Approximate values from a learned model for real and hypothetical materials.

* CaLaMg4Ir2 (Amm2): ML-DFT-r2SCAN plasma energy 3.27 eV
* LaRhAg2 (I4/mmm): ML-DFT-r2SCAN plasma energy 3.75 eV
* CoTe₆Rh₂ (P1): ML-DFT-r2SCAN plasma energy 2.41 eV
* CaCu₅ (F4̄3m): ML-DFT-r2SCAN plasma energy 5.10 eV
* Zn₂CdNi₂Ag₄Sb₁₂ (R3̄m): ML-DFT-r2SCAN plasma energy 4.05 eV
* Hf₃FeIr₂Pt₆ (I4/mmm): ML-DFT-r2SCAN plasma energy 3.46 eV
* DyZnSn (C2): ML-DFT-r2SCAN plasma energy 2.11 eV
* BaTi₃SiCl₆ (P6̄m2): ML-DFT-r2SCAN plasma energy 1.00 eV
* Ag₅Hg₃F₁₂ (P6̄2m): ML-r2SCAN+U plasma energy 0.79 eV
* Fe₆C (C2/m): ML-DFT-r2SCAN plasma energy 3.87 eV
* YFeSiNiGe (P3m1): ML-DFT-r2SCAN plasma energy 2.58 eV
* LaCoPdGe₂ (I4̄m2): ML-DFT-r2SCAN plasma energy 3.26 eV
* Ni₂₁Zn₂C₂₀ (I4/mmm): ML-DFT-r2SCAN plasma energy 2.53 eV
* Hf3B2N (Immm): ML-DFT-r2SCAN unscreened plasma frequency ωp from the r²SCAN functional 4.54 eV
* CaMgSc₂Zn₂ (P3̄m1): ML-DFT-r2SCAN plasma energy 3.03 eV
* La₂IrCu₃P₄ (P4̄m2): ML-DFT-r2SCAN plasma energy 3.67 eV
* La₁₀NbGeBi₄ (P2₁2₁2₁): ML-r2SCAN+rVV10 plasma energy 1.25 eV
* MgHfNiPt (F4̄3m): ML-DFT-r2SCAN plasma energy 4.95 eV
* MnPt12Ga3 (P4/mmm): ML-DFT-r2SCAN plasma energy 4.07 eV
* CaMg2Ga2 (P4/mbm): ML-DFT-r2SCAN plasma energy 5.08 eV
* La₃Y₂Si₅ (Amm2): ML-DFT-r2SCAN plasma energy 2.39 eV
* MgPt₂AuO₆ (Cmmm): ML-DFT-r2SCAN plasma energy 2.17 eV
* Ti₃Mn₂Rh (P4/mmm): ML-DFT-r2SCAN plasma energy 3.83 eV
* ScRh₃Mg₂ (P3̄m1): ML-DFT-r2SCAN plasma energy 5.50 eV